Machine-learning estimates, not calculations

According to ML-predicted HSE06, an extra, interstitial Cr atom beside Ga replacing an O atom in α-Al2O3 (remark: shallow levels aren't counted) has a +7/+5 level relative to the VBM of 1.14 eV.
At the ML-HSE06 level, the Fe_Hf-Li_Hf complex in monoclinic HfO2 (remark: shallow levels aren't counted) shows a -1/-2 ionization level above the VBM of 1.44 eV.
At the ML-predicted HSE06 level, the nearest-neighbour configuration of the S-on-C substitution and an extra K atom between lattice sites in 4H-SiC (remark: shallow levels aren't counted) shows a location of ε(+2/+1) above the valence band edge of 2.06 eV.
According to estimated HSE06, Ru at a site normally held by Si paired with one Te atom in place of a host Si atom at nearest-neighbour distance in diamond cubic Si [Fd-3m] (remark: shallow levels aren't counted) has a +2/+1 charge-state transition energy above the VBM of 0.51 eV.
At the surrogate HSE06 level, the Zr_Si substitutional defect with the Br-on-O substitution as its nearest neighbour in alpha-quartz SiO2 [P3221] (remark: shallow levels aren't counted) shows a transition level above valence band (+1/-1) of 5.55 eV.
At the estimated HSE06 level, interstitial Ni as a nearest neighbour of an empty Al lattice site in wurtzite AlN [P63mc] (remark: shallow levels aren't counted) shows a +1/0 ionization level above the VBM of 1.43 eV.
At the surrogate HSE06 level, the C_O-Na_Zr complex in monoclinic ZrO2 [P21/c] (remark: shallow levels aren't counted) shows an energy of the +5/+3 transition above the valence band top of 1.11 eV.
According to ML-estimated HSE06, Mg replacing a B atom beside F in place of one N atom in bulk hexagonal BN (remark: shallow levels aren't counted) has a 0/-1 thermodynamic level (from VBM) of 4.18 eV.
According to ML-estimated HSE06, Al on Hf's site next to W on Zr's site in Hf0.5Zr0.5O2 in hafnia's polar orthorhombic form, with Hf and Zr in alternate (001) planes (remark: shallow levels aren't counted) has a -1/-2 ionization level above the VBM of 4.92 eV.
At the ML-predicted HSE06 level, Si on In's site next to interstitial F in InGaZnO4 [P2/m] (an ordered alloy) (remark: shallow levels aren't counted) shows a +2/+1 level relative to the VBM of 0.17 eV.
At the estimated HSE06 level, Ba substituting for In paired with a Ti_In substitution in bixbyite In2O3 (remark: shallow levels aren't counted) shows a +2/+1 level relative to the VBM of 0.25 eV.